Machine-learning estimates, not calculations

crystal & theory & remark & interfacial work of separation [J/m²] \\
\hline
Cmcm FeAl$_{6}$ (111) on Im-3m W (110) & ML-predicted r2SCAN+rVV10 & - & 4.13 \\
F-43m InAs (111)A on R-3m TlBiS$_{2}$ (0001) & ML-predicted r2SCAN+rVV10 & - & 0.29 \\
Pm-3m LuPd(111) on R-3m RbHoSe2(10-14) & ML-predicted r2SCAN+rVV10 & this method failed a lab check: work of separation & 1.15 \\
I4$_{1}$/amd Sn (110) on Cmcm BaZnOS (110) & ML-predicted r2SCAN+rVV10 & this method failed a lab check: work of separation & 1.03 \\
P63/mmc MoS2(0001) on R-3m KNdTe2(0001) & ML-predicted r2SCAN+rVV10 & - & 0.29 \\
I4/mmm Gd2BiO2(001) on P63/mcm Zr5Al3C(10-10) & ML-predicted r2SCAN+rVV10 & - & 2.52 \\
R-3c LaAlO$_{3}$ (11-20) on Pnma NdRhO$_{3}$ (100) & ML-predicted r2SCAN+rVV10 & - & 3.51 \\
Pm-3m ScPt$_{3}$ (111) on Pm-3m FeCo (110) & ML-predicted r2SCAN+rVV10 & - & 3.84 \\
P21/c MoO2(100) on R-3m RbLuO2(0001) & ML-predicted r2SCAN+rVV10 & this method failed a lab check: work of separation & 0.43 \\
Fd-3m ScNi$_{2}$ (100) on Pnma ThS$_{2}$ (011) & ML-predicted r2SCAN+rVV10 & this method failed a lab check: work of separation & 2.01 \\
I4/mmm In(001) on P-3m1 PtSe2(0001) & ML-predicted r2SCAN+rVV10 & - & 0.55 \\
R-3m CsICl2(01-12) on P21/m TiS3(001) & ML-predicted r2SCAN+rVV10 & - & 0.17 \\
P6$_{3}$/mmc Co (10-10) on R-3m RbHoSe$_{2}$ (11-20) & ML-predicted r2SCAN+rVV10 & this method failed a lab check: work of separation & 1.43 \\
I4/mcm Hf2Si(211) on P63/mmc WSe2(0001) & ML-predicted r2SCAN+rVV10 & this method failed a lab check: work of separation & 0.83 \\
Pm-3m LaZn(110) on P63/mmc Er(0001) & ML-predicted r2SCAN+rVV10 & - & 2.16 \\
Fd-3m NdMg$_{2}$ (111) on Immm Na$_{2}$PtO$_{2}$ (011) & ML-predicted r2SCAN+rVV10 & this method failed a lab check: work of separation & 1.18 \\